Estimates for ideal, clean interfaces

I41/amd TiO2(112) on Pnma LaCrO3(001) by ML-predicted r2SCAN+rVV10 -> work of separation per unit area 1.5 J m⁻²
HfO2(10-1) [P21/c]/SrMg2Sb2(0001) [P-3m1] junction by ML-predicted r2SCAN+rVV10 -> work of separation per unit area 1 J m⁻²
Pna21 MgGeN2(100) on P63mc GaN(10-10) by ML-predicted r2SCAN+rVV10 -> work of separation per unit area 4 J m⁻²
KMgF3(110) [Pm-3m]/LaCuOS(102) [P4/nmm] junction by ML-predicted r2SCAN+rVV10 -> work of separation per unit area 0.9 J m⁻²
ZrMo2(111) [Fd-3m]/VN(100) [Fm-3m] junction by ML-predicted r2SCAN+rVV10 -> work of separation per unit area 3.5 J m⁻²
I4/mcm Co2B(110) on Pm-3m YZn(100) by ML-predicted r2SCAN+rVV10 -> work of separation per unit area 4.3 J m⁻²
Ti3O(10-10) [P-31c]/ZrTe(10-11) [P-6m2] junction by ML-predicted r2SCAN+rVV10 -> work of separation per unit area 2.7 J m⁻²
PtAs2(100) [Pa-3]/HoN(100) [Fm-3m] junction by ML-predicted r2SCAN+rVV10 -> work of separation per unit area 1.1 J m⁻²
P6/mmm YGa2(0001) on R-3 Y6WO12(10-11) by ML-predicted r2SCAN+rVV10 (remark: this method failed a lab check: work of separation) -> work of separation per unit area 1.9 J m⁻²
GaN(100) [F-43m]/BaSe(100) [Fm-3m] junction by ML-predicted r2SCAN+rVV10 -> work of separation per unit area 2 J m⁻²
C2/m TiO(20-1) on I4/m Ti4O5(101) by ML-predicted r2SCAN+rVV10 -> work of separation per unit area 2.2 J m⁻²
TaN(10-10) [P-6m2]/CaCl2(110) [Pnnm] junction by ML-predicted r2SCAN+rVV10 (remark: this method failed a lab check: work of separation) -> work of separation per unit area 0.2 J m⁻²
Pm-3m NbO(100) on Fm-3m GdSb(100) by ML-predicted r2SCAN+rVV10 -> work of separation per unit area 3 J m⁻²
BaH2(001) [Pnma]/SrY2O4(100) [Pnma] junction by ML-predicted r2SCAN+rVV10 -> work of separation per unit area 0.8 J m⁻²
TaP(101) [I41md]/NiSi(111) [Pnma] junction by ML-predicted r2SCAN+rVV10 -> work of separation per unit area 3.8 J m⁻²
NiSb2(010) [Pnnm]/FePt(101) [P4/mmm] junction by ML-predicted r2SCAN+rVV10 -> work of separation per unit area 1.9 J m⁻²
ThNi2(0001) [P6/mmm]/Ru2Si(100) [Pnma] junction by ML-predicted r2SCAN+rVV10 -> work of separation per unit area 5.7 J m⁻²
KTaO3(110) [Pm-3m]/FeP2(010) [Pnnm] junction by ML-predicted r2SCAN+rVV10 -> work of separation per unit area 0.9 J m⁻²
YCo5(0001) [P6/mmm]/Rh(111) [Fm-3m] junction by ML-predicted r2SCAN+rVV10 -> work of separation per unit area 4.4 J m⁻²
CuAu(101)/Si-terminated RuSi(111) interface by ML-predicted r2SCAN+rVV10 (remark: this method has passed no lab check, and failed one on pairs that react) -> interface separation energy 2.7 J m⁻²
LaCuO2(01-12) [R-3m]/BaZrN2(001) [P4/nmm] junction by ML-predicted r2SCAN+rVV10 -> work of separation per unit area 0.6 J m⁻²
Dy(10-10) [P63/mmc]/BaSiO3(001) [P212121] junction by ML-predicted r2SCAN+rVV10 (remark: this method failed a lab check: work of separation) -> work of separation per unit area 1.2 J m⁻²
Zr3Al3C5(0001) [P63/mmc]/YB6(111) [Pm-3m] junction by ML-predicted r2SCAN+rVV10 -> work of separation per unit area 2.2 J m⁻²
Fm-3m Pt(100) on P-6m2 WC(11-20) by ML-predicted r2SCAN+rVV10 -> work of separation per unit area 5.5 J m⁻²
Zr5Te4(110) [I4/m]/FePt(100) [P4/mmm] junction by ML-predicted r2SCAN+rVV10 -> work of separation per unit area 2.3 J m⁻²
Sb(0001)/SnO2-terminated BaSnO3(001) interface by ML-predicted r2SCAN+rVV10 (remark: this method failed a lab check: a work of adhesion's change between two substrates) -> interface separation energy 0.6 J m⁻²
Os(0001) [P63/mmc]/CdSe(10-10) [P63mc] junction by ML-predicted r2SCAN+rVV10 (remark: this method failed a lab check: work of separation) -> work of separation per unit area 1.7 J m⁻²
Ni2Si(001) [Pnma]/BaF2(110) [Fm-3m] junction by ML-predicted r2SCAN+rVV10 (remark: this method failed a lab check: work of separation) -> work of separation per unit area 0.7 J m⁻²
Pm-3m SrTiO3(100) on P-3m1 AgScSe2(10-14) by ML-predicted r2SCAN+rVV10 -> work of separation per unit area 1 J m⁻²
VB2(10-11) [P6/mmm]/InVO4(010) [Cmcm] junction by ML-predicted r2SCAN+rVV10 (remark: this method failed a lab check: work of separation) -> work of separation per unit area 1.5 J m⁻²
Fm-3m PtIn2(111) on P63/mmc Os(0001) by ML-predicted r2SCAN+rVV10 -> work of separation per unit area 3.1 J m⁻²
VB2(10-12) [P6/mmm]/Zn2SnO4(010) [Imma] [spinel (110)] junction by ML-predicted r2SCAN+rVV10 (remark: this method failed a lab check: work of separation) -> work of separation per unit area 3.4 J m⁻²